crystal & space group & method & result \\
\hline
BiMg₂O₆V & P1̄ & ML-r2SCAN & electronic contribution to the dielectric constant from r2SCAN 3.9 \\
OPtSe & C2/m & ML-r²SCAN and r²SCAN+rVV10 & ε∞ 11 \\
IrO₇Rb₂Sm₂ & R3̄c & ML-r²SCAN and HSE06 & ε∞ 4.4 \\
Cs₃Fr₂Mo₉O₁₂Se₁₄ & C2/m & ML-HSE06 & ε∞ 4.8 \\
K(NH3)2NH2 & C2221 & ML-r²SCAN and r²SCAN+rVV10 & ε∞ 2.5 \\
CsMoO₄Rb & C2/m & ML-r2SCAN & electronic contribution to the dielectric constant from r2SCAN 2.6 \\
ordered Cd₀.₅Zn₀.₅F₂ & I4₁/a & ML-HSE06 & ε∞ 2.4 \\
B₂KNaO₁₆P₄Zn₂ & P1̄ & ML-HSE06 & ε∞ 2.4 \\
ZnZrN2 & Pna21 & ML-HSE06 & ε∞ 6.0 \\
CdF₁₄Li₂Rh₂ & C2/m & ML-r²SCAN and HSE06 & ε∞ 2.7 \\
CdCu₂S₂SiTe₂ & C2 & ML-r2SCAN & electronic contribution to the dielectric constant from r2SCAN 9 \\
ScBiWO6 & P2/c & ML-HSE06 & ε∞ 5.2 \\
CdCN₃H₆Cl₃ & C2/c & ML-r²SCAN and r²SCAN+rVV10 & ε∞ 2.8 \\
Al₂As₄GeMg & I4̄ & ML-r2SCAN & electronic contribution to the dielectric constant from r2SCAN 9 \\
ScIn7Te12 & P42/n & ML-r2SCAN & electronic contribution to the dielectric constant from r2SCAN 8 \\
Cl₈H₅N₆O₂P₅ & C2/c & ML-r²SCAN and r²SCAN+rVV10 & ε∞ 2.7 \\
hafnium oxydifluoride & Pca2₁ & ML-HSE06 & ε∞ 3.1 \\
InAsSe & Pnma & ML-r2SCAN & electronic contribution to the dielectric constant from r2SCAN 9 \\
Na2CuGaO4 & P1 & ML-HSE06 & ε∞ 3.9 \\
Ag₂In₃S₄Se₄Y & P2₁/c & ML-r²SCAN and HSE06 & ε∞ 7.7 \\
Ca₃O₂₀Ti₉ & P1 & ML-HSE06 & ε∞ 5.0 \\
BMnO₅Si & Pnnm & ML-r²SCAN+U and HSE06 & ε∞ 3.2 \\
Zn5InSb2As3 & Cc & ML-r2SCAN & electronic contribution to the dielectric constant from r2SCAN 19 \\
Ba₂FSb & R3̄m & ML-HSE06 & ε∞ 6.5 \\
Ba₂Ca₂O₁₂PuZr₃ & Cc & ML-HSE06 & ε∞ 4.0 \\
Al₁₃N₉O₇Ti & Pm & ML-HSE06 & ε∞ 3.8 \\
Ba3Mg2Se5S & I-4m2 & ML-r²SCAN and r²SCAN+rVV10 & ε∞ 5.4 \\
H₄S₆SeTe₂Tl₂ & C2/c & ML-r²SCAN+rVV10 and HSE06 & ε∞ 7.0 \\
AlSi3N5 & Pm & ML-r2SCAN & ε∞ 4.0 \\
CaMgO₄Zr & Imma & ML-r2SCAN & ε∞ 3.5 \\
Cs₇GeS₁₆Sb₇ & I222 & ML-r2SCAN & ε∞ 4.9 \\
Hf₂NbPt₄Sb₄ & I4̄2m & ML-HSE06 & ε∞ 15 \\